Machine-learning estimates, not calculations

Formula & Theory & Ideal work of separation (W_sep) [J/m^2] \\
\hline
MgSe (100) on KNiF3 (100) & ML-r2SCAN+rVV10 & 0.75 \\
PtSb (10-10) on hexagonal Co (0001) & ML-r2SCAN+rVV10 & 2.21 \\